These calculated values have been blurred a little, so none is exact

m-HfO2, defect pair of substitutional carbon on the oxygen site and substitutional nitrogen on the oxygen site; approximate HSE06 (remark: a level of C_O–N_O may be missing); binding energy (positive if they attract) (C_O(-2) + N_O(-1) → C_O–N_O(-3)): -0.11 eV
ordered Hf0.5Zr0.5O2 (Pc, monoclinic), defect pair of substitutional gallium on the hafnium site and substitutional gallium on the hafnium site, an ordered alloy; approximate HSE06; binding energy (positive if they attract) (Fermi level at mid-gap): 0.01 eV
3C-SiC (F-43m), B on Si's site next to a vacancy of Si; approximate HSE06 (remark: B_Si–v_Si(0) can rearrange into a lower defect; B_Si–v_Si can rearrange into a lower defect; v_Si can rearrange into a lower defect); binding energy (positive if they attract) (between neutral defects): 1.18 eV
wurtzite AlN (P63mc), Hf on Al's site next to Mg on Al's site; approximate HSE06; transition level above valence band (0/-1): 5.45 eV
wurtzite GaN (P63mc), Cd on Ga's site next to Mg on Ga's site; approximate HSE06; transition level above valence band (-1/-2): 1.01 eV
Si, defect pair of a substitutional gold impurity and a substitutional tellurium impurity; approximate HSE06; binding energy (positive if they attract) (Au_Si(-1) + Te_Si(+2) → Au_Si–Te_Si(+1)): 1.28 eV
β-Ga2O3, diffusion of interstitial potassium, q=+1; approximate HSE06; migration barrier (along [0 1 0]): 0.03 eV
beta-Si3N4 (P63/m, hexagonal), defect pair of substitutional carbon on the nitrogen site and substitutional oxygen on the nitrogen site; approximate HSE06; binding energy (positive if they attract) (Fermi level at the valence band's top): -0.9 eV
alpha-Al2O3 (R-3c, rhombohedral), defect pair of substitutional chlorine on the oxygen site and substitutional fluorine on the oxygen site; approximate HSE06; binding energy (positive if they attract) (Cl_O(+1) + F_O(-1) → Cl_O–F_O(0)): 1.25 eV
hexagonal BN, diffusion of interstitial carbon, q=0, unpaired electrons: 2; approximate r2SCAN; migration barrier (within the (0 0 1) plane): 0.34 eV
Ge, defect pair of a substitutional aluminum impurity and an oxygen interstitial; approximate HSE06; binding energy (positive if they attract) (Al_Ge(-1) + O_i(0) → Al_Ge–O_i(-1)): 1.03 eV
rutile TiO2, defect pair of substitutional gallium on the titanium site and an oxygen vacancy; approximate HSE06 (remark: sensitive to the host's soft mode); binding energy (positive if they attract) (Ga_Ti(-1) + v_O(+2) → Ga_Ti–v_O(+1)): 0.34 eV
C (Fd-3m), Ru migration by the interstitial mechanism, diamond-cubic, charge 0, unpaired electrons: 2; approximate r2SCAN (remark: If the spin changes on the way, to 0 unpaired electrons, the barrier in r2SCAN could be as low as 4.01 eV; If the spin changes on the way, to 0 unpaired electrons, the barrier in HSE06 could be as low as 3.85 eV); migration barrier (in all three dimensions): 4.14 eV
α-quartz SiO2 (P3221, trigonal), defect pair of substitutional zirconium on the silicon site and a silicon vacancy; approximate HSE06 (remark: a lower state of Zr_Si–v_Si(+1) may be missing; Zr_Si–v_Si can rearrange into a lower defect); binding energy (positive if they attract) (Zr_Si(0) + v_Si(0) + h⁺ → Zr_Si–v_Si(+1)): 3.56 eV
fluorite-type CaF2, diffusion of interstitial nickel, q=0; approximate r2SCAN; migration barrier (in all three dimensions): 0.78 eV
zinc-blende GaP (F-43m), Si on Ga's site next to Si on Ga's site; approximate HSE06; binding energy (positive if they attract) (Si_Ga(+1) + Si_Ga(+1) + 2 e⁻ → Si_Ga–Si_Ga(0)): 0.1 eV
monoclinic ZrO2 (P21/c, monoclinic), defect pair of substitutional magnesium on the zirconium site and substitutional tantalum on the zirconium site; approximate HSE06 (remark: the host may rearrange around Mg_Zr–Ta_Zr(+1)); transition level above valence band (+1/-1): 1.25 eV
WC-type TaN, diffusion of interstitial fluorine; approximate r2SCAN (remark: In r2SCAN a form with the displaced host atom further from the guest, or the host further rearranged, lies up to 1.2 eV below the lowest compact form); migration barrier (along [0 0 1]): 3.92 eV
tetragonal SrTiO3 (I4/mcm, tetragonal), defect pair of substitutional fluorine on the oxygen site and a titanium vacancy; approximate HSE06 (remark: sensitive to the host's soft mode; the perfect host can distort, which the reference lacks; F_O–v_Ti can rearrange into a lower defect; v_Ti can rearrange into a lower defect); binding energy (positive if they attract) (F_O(+1) + v_Ti(-4) → F_O–v_Ti(-3)): 0.85 eV
2H-WSe2, defect pair of substitutional oxygen on the selenium site and substitutional tantalum on the tungsten site; approximate HSE06; binding energy (positive if they attract) (O_Se(0) + Ta_W(-1) → O_Se–Ta_W(-1)): 0.22 eV
bixbyite Sc2O3, diffusion of interstitial fluorine, q=-1; approximate r2SCAN; migration barrier (in all three dimensions): 2.37 eV
SnO2 (P42/mnm), He migration by the interstitial mechanism, rutile, charge 0; approximate r2SCAN; migration barrier (along [0 0 1]): 0.03 eV
hexagonal GeO2, defect pair of substitutional hafnium on the germanium site and substitutional hafnium on the germanium site; approximate HSE06; binding energy (positive if they attract) (Hf_Ge(0) + Hf_Ge(+1) → Hf_Ge–Hf_Ge(+1)): 0.91 eV
hafnon (HfSiO4), defect pair of substitutional nitrogen on the oxygen site and substitutional nitrogen on the oxygen site; approximate HSE06; transition level below conduction band (0/-2): 3.62 eV